Output of a DFT surrogate for possibly hypothetical materials (not calculations)

[ML-HSE] C3Sr in C2/m: estimated E_gap = 0.00 eV
[ML-r2SCANh] rhombohedral Ba2BiO6Sb: estimated E_gap = 3.06 eV
[ML-r²SCAN] CsNp2O6 in P-1: effective hole mass = 22.4 m_e
[ML-r2SCAN with HSE06 band edges] AgSe2Tm in P2_12_12_1, Ho on the Se site, Δμ at the growth limit of lowest defect ΔH_f (remark: further charges may be stable): formation energy ΔE_f with the Fermi level at the center of the bandgap = 4.57 eV
[ML-r²SCAN] Cd3Hg5S12Zn4 in Pmc2_1, mercury–zinc anti-site defect pair, charge: 0: total energy change on exchanging the positions of two nearby atoms = -0.06 eV
[ML-r²SCAN] ScCu on a Si(001) substrate, with Bi segregation: γ_int = -0.18 J/m^2
[ML-r²SCAN] C3CrHf3 in Cm, (100) face: vacuum work function = 4.28 eV
[ML-r2SCAN with HSE06 band edges] Cu2As on a ZnO(10-10) substrate (remark: this method failed a lab check): electron Schottky barrier = 0.17 eV
[ML-HSE] As3In2K3O12 in C2/c, (010) face, from the bulk band edges: ionization potential (IP) = 7.60 eV
[ML-r2SCAN+rVV10 with HSE06 band edges] rhombohedral Sr3P2O8(0001)/cubic CdTe(111)A, fit 4: valence band offset E_v(Sr3P2O8) − E_v(CdTe) = -2.07 eV
[ML-r2SCAN with HSE06 band edges] ClO27S4TcTe7 in P1, O vacancy, Δμ at the growth limit of lowest defect ΔH_f (remark: further charges may be stable): formation energy ΔE_f with the Fermi level at the center of the bandgap = 1.15 eV
[ML-r2SCAN+rVV10] As6Cd2Fe2In2Sn in Cm: estimated E_gap = 0.00 eV